Predictions of a model fitted to DFT.

According to ML-r2SCAN+rVV10, CsBa2AlTe4 (cesium barium aluminum telluride) (space group P2_1/c) (temperature: 300) has a r2SCAN-BTE orientationally averaged lattice thermal conductivity at 300 K in the isotopically pure limit of 0.3 W m⁻¹ K⁻¹. At the ML-r2SCAN+rVV10 level, Ca7Sn2Ge2Cl28 (space group P-1) (temperature: 300) shows a r2SCAN-BTE orientationally averaged lattice thermal conductivity at 300 K in the isotopically pure limit of 0.5 W m⁻¹ K⁻¹. According to ML-r²SCAN, CaZrBi2S3O3 (space group P1) (at a temperature of 300 K) has a κ_L (isotopically pure) of 1.7 W m⁻¹ K⁻¹. At the ML-r²SCAN level, BaLaZnNiTe4Pt (space group P-1) shows a r2SCAN-BTE orientationally averaged lattice thermal conductivity at 300 K in the isotopically pure limit of 0.6 W m⁻¹ K⁻¹. At the ML-r²SCAN level, NaInTe2 (sodium indium telluride) (space group R-3m) (temperature: 300) shows a r2SCAN-BTE orientationally averaged lattice thermal conductivity at 300 K in the isotopically pure limit of 1.2 W m⁻¹ K⁻¹. According to ML-r²SCAN, mercuric iodate (space group P2_1/c) has a r2SCAN-BTE orientationally averaged lattice thermal conductivity at 300 K in the isotopically pure limit of 1.2 W m⁻¹ K⁻¹. At the ML-r²SCAN level, TiFe15P64 (titanium iron phosphide) (space group C2) shows a r2SCAN-BTE orientationally averaged lattice thermal conductivity at 300 K in the isotopically pure limit of 22 W m⁻¹ K⁻¹. At the ML-r²SCAN level, Y9BMo3N16 (space group P63mc) (at 300 K) shows a κ_L (isotopically pure) of 4 W m⁻¹ K⁻¹. According to ML-r2SCAN+rVV10, MnMg2Se2S2 (space group C2) (at a temperature of 300 K) has a κ_L (isotopically pure) of 5 W m⁻¹ K⁻¹. At the ML-r²SCAN level, La2Sc2Au2SO12 (space group P1) shows a r2SCAN-BTE orientationally averaged lattice thermal conductivity at 300 K in the isotopically pure limit of 3 W m⁻¹ K⁻¹. According to ML-r²SCAN, silver phosphate (space group C2/c) (at a temperature of 300 K) has a κ_L (isotopically pure) of 1.0 W m⁻¹ K⁻¹. At the ML-r²SCAN level, AuAlTe2 (gold aluminum telluride) (space group P-4m2) (temperature: 300) shows a r2SCAN-BTE orientationally averaged lattice thermal conductivity at 300 K in the isotopically pure limit of 1.1 W m⁻¹ K⁻¹. At the ML-r²SCAN level, GdSc3O6 (gadolinium scandium oxide) (space group Pc) (at a temperature of 300 K) shows a κ_L (isotopically pure) of 4 W m⁻¹ K⁻¹. At the ML-r²SCAN level, BaCu2F6 (space group Pnma) (temperature: 300) shows a r2SCAN-BTE orientationally averaged lattice thermal conductivity at 300 K in the isotopically pure limit of 1.5 W m⁻¹ K⁻¹. At the ML-r²SCAN level, BaCu3InS4 (barium copper indium sulfide) (space group Ama2) (temperature: 300) shows a r2SCAN-BTE orientationally averaged lattice thermal conductivity at 300 K in the isotopically pure limit of 1.0 W m⁻¹ K⁻¹. According to ML-r2SCAN+rVV10, PtPb3S8 (platinum lead sulfide) (space group R-3m) (at a temperature of 300 K) has a κ_L (isotopically pure) of 7 W m⁻¹ K⁻¹. At the ML-r2SCAN+rVV10 level, Sr3TaAs3O (space group Pnma) (at a temperature of 300 K) shows a κ_L (isotopically pure) of 3 W m⁻¹ K⁻¹. According to ML-r2SCAN+rVV10, ZnAl4As4Se (space group R3m) (temperature: 300) has a r2SCAN-BTE orientationally averaged lattice thermal conductivity at 300 K in the isotopically pure limit of 25 W m⁻¹ K⁻¹. According to ML-r2SCAN+rVV10, Be2SiSe4 (space group I-4) (at a temperature of 300 K) has a κ_L (isotopically pure) of 24 W m⁻¹ K⁻¹. At the ML-r2SCAN+U level, Ca2NiV2O9 (calcium nickel vanadium oxide) (space group P2_1/m) (at a temperature of 300 K) shows a κ_L (isotopically pure) of 2.6 W m⁻¹ K⁻¹. According to ML-r²SCAN, Ba2CrNpS6 (barium chromium neptunium sulfide) (space group C2/m) (at a temperature of 300 K) has a κ_L (isotopically pure) of 1.8 W m⁻¹ K⁻¹. At the ML-r²SCAN level, benitoite-type KCaP3O9 (at a temperature of 300 K) shows a κ_L (isotopically pure) of 1.3 W m⁻¹ K⁻¹. At the ML-r²SCAN level, Ba2Sr3Mg4B6O18 (space group R-3m) (at 300 K) shows a κ_L (isotopically pure) of 1.8 W m⁻¹ K⁻¹. At the ML-r2SCAN+U level, Zn2Cr3O8 (zinc chromium oxide) (space group P-1) (at a temperature of 300 K) shows a κ_L (isotopically pure) of 7 W m⁻¹ K⁻¹. At the ML-r²SCAN level, IZnN3 (space group Pnma) (at a temperature of 300 K) shows a κ_L (isotopically pure) of 1.6 W m⁻¹ K⁻¹. At the ML-r2SCAN+U level, Lu2ScNiBTeO11 (space group C2/c) (at a temperature of 300 K) shows a κ_L (isotopically pure) of 7 W m⁻¹ K⁻¹. At the ML-r2SCAN+rVV10 level, C4H8GeO8 (space group P2_1/c) (at a temperature of 300 K) shows a κ_L (isotopically pure) of 1.6 W m⁻¹ K⁻¹. According to ML-r²SCAN, RuAsP (space group P-3) (at a temperature of 300 K) has a κ_L (isotopically pure) of 25 W m⁻¹ K⁻¹. At the ML-r2SCAN+rVV10 level, C10H8Cu2N8 (space group P2_1/c) (temperature: 300) shows a r2SCAN-BTE orientationally averaged lattice thermal conductivity at 300 K in the isotopically pure limit of 1.4 W m⁻¹ K⁻¹. At the ML-r²SCAN level, sodium monouranate (space group Cmmm) (temperature: 300) shows a r2SCAN-BTE orientationally averaged lattice thermal conductivity at 300 K in the isotopically pure limit of 5 W m⁻¹ K⁻¹. According to ML-r²SCAN, ZnGeSbP (space group Pbcn) (at a temperature of 300 K) has a κ_L (isotopically pure) of 13 W m⁻¹ K⁻¹. According to ML-r²SCAN, spinel cadmium aluminum selenide (at a temperature of 300 K) has a κ_L (isotopically pure) of 5 W m⁻¹ K⁻¹.